CuPdBr6 (space group C2/m)
functional: ML-r²SCAN+rVV10
electron effective mass: 1.8 m₀

NaAl11O17 (space group Cmcm)
functional: ML-DFT-r2SCAN
electron effective mass: 0.5 m₀

Mg3Mn3VNi2O11 (space group C2/c)
functional: ML-r²SCAN+U
electron effective mass: 2.4 m₀

Ag2MnO2(SeO4) (space group C2/m)
functional: ML-DFT-HSE06
electron effective mass: 1.6 m₀

CaMgZnF6 (space group P-31c)
functional: ML-DFT-r2SCAN
electron effective mass: 0.6 m₀

Ba2NiCoClF7 (space group P-1)
functional: ML-r²SCAN+U
electron effective mass: 32 m₀

BaRuAsO6 (space group P312)
functional: ML-r²SCAN+U
electron effective mass: 4 m₀

Ba2Sb3RuO12 (space group R-3m)
functional: ML-r²SCAN+U
electron effective mass: 4 m₀

CoGe3S8F48 (space group C2/m)
functional: ML-r²SCAN+rVV10
electron effective mass: 36 m₀

Sr2MnSn2TeSe6 (space group P2_1/c)
functional: ML-r²SCAN+rVV10
electron effective mass: 0.5 m₀

PbRu(PSe4)2 (space group P1)
functional: ML-DFT-r2SCAN
electron effective mass: 1.0 m₀

Na3YBi2S6 (space group C2/m)
functional: ML-DFT-r2SCAN
electron effective mass: 0.6 m₀